# Estimates from a network trained on simulations (not first-principles results)

Task: estimate the ML-r2SCAN result for a dilute Co solute in Mn [Im-3m].
Answer: ΔH_sol (elemental solute reference) -0.17 eV

Task: estimate the ML-r2SCAN result for amorphous Ta-Al-O (cation ratio Ta:Al = 67:33) (remark: a learned potential made the glass).
Answer: static k value 13.8

Q: What does ML-r2SCAN+rVV10 give for the B4Se4Sn (001) surface [I-4]?
A: The surface formation energy is 0.68 J m⁻².

Task: estimate the ML model of a dielectric-dependent hybrid with spin–orbit coupling result for β-Al1.25In0.25Ga0.5O3/β-Al1.5In0.5O3 on β-Ga2O3(−201) (remark: this method failed a lab check).
Answer: conduction band offset Ec(second layer) − Ec(first layer) 0.24 eV

Task: estimate the ML-r2SCAN result for Ga5Rh2Y4 [P2/m].
Answer: predicted band gap Eg 0.00 eV

Q: What does ML-r2SCAN+rVV10 with HSE06 band edges give for Pnma GdAlO3(001) on Ia-3 Ho2O3(100) (remark: 4f levels left out)?
A: The valence band offset Ev(film) − Ev(substrate) is -0.35 eV.

Task: estimate the ML-r2SCAN result for AuCrO4F [C2/m].
Answer: formation enthalpy -1.19 eV/atom

Task: estimate the ML-r2SCAN+rVV10 result for amorphous S-Te-Mg (35 at.% Te and 15 at.% Mg, balance S) (remark: a learned potential made the glass).
Answer: modulus of elasticity in tension 23.5 GPa